Estimated by a model fitted to DFT

monoclinic HfO2 (P21/c), B on Hf's site next to In on Hf's site / ML-HSE06 hybrid DFT / binding energy E_b (positive means attraction) for B_{Hf}⁺¹ + In_{Hf}⁻¹ → (B_{Hf}-In_{Hf})⁰ 1.26 eV
baddeleyite (zirconium oxide), Ni-Be pair (Niᵢ–Beᵢ) / ML-predicted HSE06 hybrid DFT / binding energy E_b (positive means attraction) for Beᵢ⁰ + Niᵢ⁻¹ → (Beᵢ-Niᵢ)⁻¹ 0.59 eV
alpha-quartz SiO2 (P3221), Ga on O's site next to P on Si's site / ML-HSE06 hybrid DFT / binding energy E_b (positive means attraction) for neutral defects 4.94 eV
monoclinic ordered Hf₀.₅Zr₀.₅O₂ (Pc, #7), H-Ga pair (Hᵢ–Ga_{Zr}), long-range-ordered alloy / ML-HSE06 hybrid DFT / binding energy E_b (positive means attraction) for Ga_{Zr}⁰ + Hᵢ⁺¹ → (Ga_{Zr}-Hᵢ)⁺¹ 0.3 eV
monoclinic indium gallium zinc oxide (InGaZnO₄) (P2/m, #10), Si-Al pair (Si_{Zn}–Al_{Ga}), long-range-ordered alloy / ML-HSE06 hybrid DFT / binding energy E_b (positive means attraction) for Al_{Ga}⁰ + Si_{Zn}⁺² → (Al_{Ga}-Si_{Zn})⁺² 0.01 eV
elemental silicon (Si), Co-Ag pair (Coᵢ–Ag_{Si}) / ML-predicted HSE06 hybrid DFT / binding energy E_b (positive means attraction) for Ag_{Si}⁰ + Coᵢ⁺¹ → (Ag_{Si}-Coᵢ)⁺¹ 0.7 eV
2H-molybdenum(IV) sulfide, Nb-As pair (Nb_{Mo}–As_{S}) / estimated HSE06 hybrid DFT / binding energy E_b (positive means attraction) for As_{S}⁰ + Nb_{Mo}⁻¹ → (As_{S}-Nb_{Mo})⁻¹ -0.07 eV
4H-SiC (P63mc), Sn on Si's site next to interstitial Co / ML-predicted HSE06 hybrid DFT / binding energy E_b (positive means attraction) for Sn_{Si}⁰ + Coᵢ⁰ → (Sn_{Si}-Coᵢ)⁰ 0.13 eV